Surrogate-model predictions

{"compound": "SiC", "space_group": "P63mc", "system": "S_C + V_C complex carrying total charge +1, 4H", "method": "ML-predicted r2SCAN", "migration barrier [eV]": 4.37}
{"compound": "bixbyite In2O3", "system": "In at an interstitial site paired with a single Ti atom replacing In at nearest-neighbour distance", "method": "ML-HSE06", "remark": "shallow levels aren't counted", "transition level above valence band (+4/+2) [eV]": 2.07}
{"compound": "InGaZnO4", "space_group": "P2/m", "system": "single Zn vacancy paired with a single Ga vacancy at nearest-neighbour distance, an ordered alloy", "method": "estimated HSE06", "remark": "shallow levels aren't counted", "transition level below conduction band (-4/-5) [eV]": 0.39}
{"compound": "hexagonal La2O3", "space_group": "P-3m1", "system": "C at a site normally held by La immediately neighbouring Si substituting for La", "method": "ML-HSE06", "fixed-charge binding energy for C_La(+1) + Si_La(+1) → C_La–Si_La(+2) [eV]": 0.74}
{"compound": "polar orthorhombic HfO2", "system": "first-neighbour pair formed by substitutional Si on the O site and Sc at a site normally held by Hf", "method": "ML-estimated HSE06", "remark": "shallow levels aren't counted", "-1/-2 level relative to the VBM [eV]": 3.67}
{"compound": "Si2N2O", "space_group": "Cmc21", "system": "Se migration by the vacancy mechanism, orthorhombic, on N's site, paired with a vacancy of N, charge +2", "method": "ML-estimated r2SCAN", "energy barrier for diffusion (excluding formation) [eV]": 4.33}
{"compound": "HfSiO4", "system": "interstitial Ta atom in the +3 charge state, zircon-type", "method": "ML-predicted r2SCAN", "activation energy for migration [eV]": 0.61}
{"compound": "rock-salt MgO", "system": "Ag_Mg-Ni_i complex", "method": "ML-estimated HSE06", "remark": "shallow levels aren't counted", "position of the +2/+1 level above the VBM [eV]": 1.47}
{"compound": "bulk 2H-MoS2", "system": "interstitial C atom in the first coordination shell of substitutional I on the S site", "method": "surrogate HSE06", "remark": "shallow levels aren't counted", "0/-1 transition level relative to the CBM (downward) [eV]": 0.05}
{"compound": "bulk hexagonal BN", "system": "Li_B-P_B complex", "method": "ML-predicted HSE06", "binding energy, neutral complex from neutral partners [eV]": 5.99}
{"compound": "2H-WSe2", "space_group": "P63/mmc", "system": "extra, interstitial Mn atom beside a H atom at an interstitial site", "method": "ML-HSE06", "charge-conserving binding energy for H_i(0) + Mn_i(0) → H_i–Mn_i(0) [eV]": 0.91}
{"compound": "zinc-blende SiGe", "space_group": "F-43m", "system": "vanadium (V, which isn't a vacancy) on Si's site next to a vacancy of Si, an ordered alloy", "method": "ML-hybrid DFT (HSE06)", "remark": "shallow levels aren't counted", "transition level above valence band (-2/-3) [eV]": 1.06}
{"compound": "beta-Si3N4", "space_group": "P63/m", "system": "beryllium in place of one silicon atom paired with magnesium at a silicon site", "method": "estimated HSE06", "pair binding energy (Be_Si(-1) + Mg_Si(-2) → Be_Si–Mg_Si(-3)) [eV]": -0.57}
{"compound": "zinc-blende GaP", "space_group": "F-43m", "system": "Hf on Ga's site next to a vacancy of P", "method": "ML-predicted HSE06", "remark": "shallow levels aren't counted", "+2/0 level relative to the VBM [eV]": 0.68}
{"compound": "monoclinic ZrO2", "space_group": "P21/c", "system": "Cd_Zr substitution paired with sulfur replacing an oxygen atom", "method": "surrogate HSE06", "binding energy for Cd_Zr(-2) + S_O(+4) → Cd_Zr–S_O(+2) [eV]": 3.11}
{"compound": "GaN", "system": "Al-for-Ga substitution paired with interstitial vanadium", "method": "estimated hybrid DFT (HSE06)", "pairing energy ((Al_Ga-vanadium_i) (q = +3) formed from Al_Ga (q = 0) + vanadium_i (q = +3), positive if bound) [eV]": 0.02}
{"compound": "B4 ZnO", "system": "one Cu atom in place of a host Zn atom in the first coordination shell of the C_O substitutional defect", "method": "ML-estimated HSE06", "charge-conserving binding energy for C_O(-1) + Cu_Zn(0) → C_O–Cu_Zn(-1) [eV]": 0.69}
{"compound": "rutile TiO2", "system": "extra Cu atom between lattice sites immediately neighbouring Ge substituting for Ti", "method": "ML-predicted HSE06", "binding energy in the neutral charge state [eV]": 0.08}
{"compound": "zinc-blende InP", "space_group": "F-43m", "system": "Zr_In-V_P complex", "method": "surrogate HSE06", "reaction energy gain for Zr_In(+1) + v_P(-1) → Zr_In–v_P(0) [eV]": 0.47}
{"compound": "fluorite-type NiSi2", "system": "vacancy-assisted Se on Ni sites (with V_Ni)", "method": "ML-estimated r2SCAN", "migration barrier [eV]": 3.04}
{"compound": "tungstenite (WS2)", "space_group": "P63/mmc", "system": "complex of Cl occupying one S site and substitutional Ti on the W site at nearest-neighbour separation", "method": "ML-predicted HSE06", "binding energy (positive if they attract) (Cl_S(+1) + Ti_W(-1) → Cl_S–Ti_W(0)) [eV]": 1.08}
{"compound": "fluorite CaF2", "system": "C on F's site next to I on F's site", "method": "estimated HSE06", "remark": "shallow levels aren't counted", "+1/0 level relative to the VBM [eV]": 5.26}
{"compound": "HfZrO4", "space_group": "Pc", "system": "complex of substitutional Cd on the Zr sublattice and Si at a Hf site, an ordered alloy", "method": "surrogate HSE06", "pair binding energy at total charge -2 [eV]": 0.57}
{"compound": "β-Ga2O3", "space_group": "C2/m", "system": "defect pair of substitutional Ti on the Ga site and vanadium at an interstitial site", "method": "ML-DFT-HSE06", "remark": "shallow levels aren't counted", "charge-state transition level (+/0) under the CBM [eV]": 0.33}
{"compound": "wurtzite AlN", "space_group": "P63mc", "system": "Be on Al's site next to Sr on Al's site", "method": "surrogate HSE06", "binding energy associated with Be_Al(-1) + Sr_Al(0) → Be_Al–Sr_Al(-1) [eV]": 0.86}
{"compound": "silicon", "system": "Na occupying one Si site with a single Cu interstitial as its nearest neighbour", "method": "ML-HSE06", "fixed-charge binding energy (q = -1) [eV]": 1.07}
{"compound": "ZB GaAs", "system": "Ti_Ga-Li_i complex", "method": "surrogate HSE06", "binding energy (positive if they attract) (Ti_Ga(+1) + Li_i(+1) → Ti_Ga–Li_i(+2)) [eV]": -0.29}
{"compound": "cubic Y2O3", "space_group": "Ia-3", "system": "1NN complex of a single O interstitial with one Zn atom in place of a host Y atom", "method": "surrogate HSE06", "complex binding energy for total charge -3 [eV]": -0.34}
{"compound": "theta-Al2O3", "system": "Mo on Al's site next to Si on Al's site", "method": "estimated HSE06", "binding energy (positive if they attract) (Mo_Al(+2) + Si_Al(+1) → Mo_Al–Si_Al(+3)) [eV]": -0.89}
{"compound": "cuprite Cu2O", "system": "Ga interstitial in charge state +3", "method": "estimated HSE06", "long-range migration barrier [eV]": 0.58}
{"compound": "zinc-blende ZnTe", "system": "nearest-neighbor pair of lutetium on the zinc site and chlorine at a tellurium site", "method": "ML-HSE06", "binding energy (positive if they attract) (Fermi level at the valence band's top) [eV]": 0.06}
{"compound": "diamond", "system": "Cu atom at an interstitial site beside In replacing a C atom", "method": "estimated HSE06", "remark": "shallow levels aren't counted", "thermodynamic charge transition level (+1/0) from the valence band [eV]": 0.7}